Estimates from a network trained on simulations (not calculations).

Calculations on the point defect Mg_Ga in AlGaO3 (R32) with ML-r²SCAN with HSE06 band edges (remark: further charges may be stable) yield an E(1+/0) - E_VBM of 0.78 eV. Calculations on GaMo3Ti4 (Pnma) with ML-PBEsol yield an intrinsic resistivity at 300 K of 67 μΩ·cm. Calculations on Ni2GeP (Pbcm) with ML-r2SCAN yield an estimated bandgap of 0.00 eV. Calculations on the point defect As_Se in CdAg2GeSe4 (I-42m) with ML-r²SCAN+rVV10 with HSE06 band edges (remark: further charges may be stable) yield an E(0/1−) - E_VBM of 0.70 eV. With ML-r²SCAN+rVV10, we obtain for a-Ge7Sb4Se89 (remark: a learned potential made the glass) an energy of formation of 0.01 eV/atom. Calculations on a-(GeO2)0.45(SnO2)0.28(SiO2)0.27 with ML-r²SCAN+rVV10 (remark: a learned potential made the glass) yield an energy of formation of -2.00 eV/atom. Calculations on amorphous Hf59P41 oxynitride with 20% N with ML-r²SCAN with HSE06's shift (remark: a learned potential made the glass; this method failed a lab check) yield an estimated optical band gap (Tauc) of 4.57 eV. With ML-HSE06, we obtain for Zn4Gd5Al3O16 (R3m) an estimated bandgap of 4.42 eV. Calculations on a-(La2O3)0.639(SiO2)0.311(TiO2)0.049 with ML-r2SCAN (remark: a learned potential made the glass) yield an estimated band gap including tail states of 4.00 eV. With ML-r²SCANh, we obtain for V2BaSiO8 (P-3) a static dielectric constant of 10.1. With ML-r²SCAN+U, we obtain for La2Te2O7 (I41/a) a valence-band hole effective mass of 2.70 mₑ. With ML-r2SCAN, we obtain for La2SF4 (P42/mnm) a high-frequency dielectric constant ε∞ of 3.65. With ML-r2SCAN, we obtain for the LaSe–Ge (110) interface an interfacial energy γ of 0.64 J/m2. Calculations on C18H22PdN4Se6 (P-1) with ML-HSE06 yield an estimated bandgap of 1.38 eV. With ML-r²SCAN with HSE06 band edges, we obtain for the WIr3–ZnSe (110) interface (remark: this method failed a lab check) an n-SBH of 0.81 eV. With ML-HSE06, we obtain for ThKBr5 (P21/c) an estimated bandgap of 4.75 eV. Calculations on amorphous Si74Zr20P6 oxide with ML-r²SCAN+rVV10 (remark: a learned potential made the glass) yield an energy of formation of -3.05 eV/atom. Calculations on the crystalline Hf3TlN4/HfO2 interface with ML-r2SCAN (remark: a learned potential made the glass) yield an unrelaxed work of adhesion of 1.90 J/m2. With ML-r²SCANh, we obtain for Sb2Ti2O7 (P21) (remark: without LO-TO splitting) a highest phonon wavenumber at q = 0 (without LO–TO splitting) of 863 cm-1. With ML-r2SCAN, we obtain for Co2HfSc2 (C2/c) a compression modulus of 102 GPa. With ML-r²SCAN+rVV10 with HSE06 band edges, we obtain for tetragonal TiAl (001) on orthorhombic ZnSb (010) (remark: this method failed a lab check) an n-SBH of 0.51 eV. Calculations on Sc2FeYO6 (Pna21) (300 K) with ML-r²SCAN+U yield a kL (no isotope scattering) of 4.5 W/mK. With ML-r2SCAN, we obtain for the (116) surface of UCu2Mo2 (I4/mmm) a work function Φ of 3.76 eV. Calculations on the Cd (0001)/C49-type HfSi2 (101) interface with ML-r²SCAN+rVV10 (remark: this method failed a lab check) yield a work of separation (WoS) of 1.35 J/m2.